# Output of a DFT surrogate for known or invented materials

[ML-r²SCAN with HSE06's shift] amorphous Ge22Sb3Se60Si15 (remark: a learned potential made the glass; this method failed a lab check): estimated Tauc-plot optical bandgap = 1.63 eV
[ML-r²SCAN+rVV10] NbCu6Si4Bi10 (space group I4mm) (remark: without LO-TO splitting): highest optical phonon frequency at Γ = 334 cm^-1
[ML-HSE06] Dy2Au2Li intermetallic (space group P-4m2) (remark: 4f levels left out): estimated bandgap energy = 0.00 eV
[ML-r²SCAN+U] Cd2GaWO6 (cadmium gallium tungsten oxide) (space group P21/c): average electron effective mass = 0.85 m_e
[ML-r²SCAN+rVV10] Ag2SrMgTe3S (space group Cm), (22-1) surface: surface energy γ = 0.45 J/m^2
[ML-r²SCAN] KHgAlF6 (potassium mercury aluminum fluoride) (space group P-31c): K_0 = 42.7 GPa
[ML-r²SCAN] Rb2AuH (rubidium gold hydride) (space group Fm-3m): hole effective mass = 0.61 m_e
[ML-r²SCAN] film of crystalline Mo3Ni on a-HfO2 (remark: a learned potential made the glass; this method failed a lab check): EWF = 4.06 eV
[ML-r²SCAN+rVV10 with HSE06 band edges] NbGe2(10-10) (P6222)/BaWO4(001) (I41/a) interface (remark: this method failed a lab check): Φ_Bn = 1.35 eV
[ML-HSE06 with spin-orbit coupling where it matters, over all directions] Ga4SiSb2Se (space group I-42m): average electron effective mass = 0.104 m_e
[ML-r²SCAN+rVV10] BaSr3Ir intermetallic (space group Cmc21): rigidity modulus = 9.0 GPa
[ML-r²SCAN] Na2UTiO6 (sodium uranium titanium oxide) (space group P21/c), (0 0 1) slab: surface energy γ = 0.83 J/m^2
[ML-r²SCAN+rVV10 with HSE06 band edges] CuCl(110) (F-43m)/Cu3VS4(100) (P-43m) heterointerface: valence band offset (CuCl relative to Cu3VS4) = 0.11 eV
[ML-r²SCAN+rVV10] Ba2O(SeO4) (space group P21/c): rigidity modulus = 21.0 GPa
[ML-r²SCAN, averaged at 300 K, over all directions] FeO2 (iron oxide) (space group C2/c): average effective mass of holes = 2.89 m_e
[ML-r²SCAN] Ca2ZnWO6 (space group P21/c), (010) surface: valence band maximum below the vacuum level = 6.65 eV